monoclinic LiAlSi2As4 (space group Pc, #7), (001) surface plane by ML-DFT-r2SCAN -> surface energy per unit area 0.7 J m-2
orthorhombic CaLaTiZnInSi (space group Pnma, #62), (100) surface plane by ML-DFT-r2SCAN -> surface energy per unit area 1.0 J m-2
CaCd3 (space group Fm-3m), (110) surface by ML-DFT-PBEsol -> surface energy per unit area 0.7 J m-2
tetragonal CdSb2O6 (space group P4_2/mnm, #136), (101) surface plane by ML-r²SCAN+U -> surface energy per unit area 1.3 J m-2
MgMnAs (space group Pnma), (101) surface by ML-DFT-r2SCAN -> surface energy per unit area 0.8 J m-2
tetragonal Al3TiN4 (space group I4/mmm, #139), (001) surface plane by ML-DFT-r2SCAN -> surface energy per unit area 1.5 J m-2
tetragonal Sc2AlSi2 (space group P4/mbm, #127), (110) surface plane by ML-DFT-PBEsol -> surface energy per unit area 1.6 J m-2
K6LaBi3 (space group R-3m), (10-17) surface by ML-DFT-r2SCAN -> surface energy per unit area 0.2 J m-2
rhombohedral Ho3CoO6 (space group R-3, #148), (10-11) surface plane by ML-r²SCAN+rVV10 -> surface energy per unit area 1.8 J m-2
monoclinic Nb7Ga45 (space group C2/m, #12), (001) surface plane by ML-DFT-r2SCAN -> surface energy per unit area 0.9 J m-2
monoclinic Pr4Ti3Ga3Fe10Si4C8 (space group Pm, #6), (021) surface plane by ML-DFT-r2SCAN -> surface energy per unit area 1.7 J m-2
cubic PrRu4Be12 (space group Im-3, #204), (310) surface plane by ML-DFT-r2SCAN -> surface energy per unit area 2.2 J m-2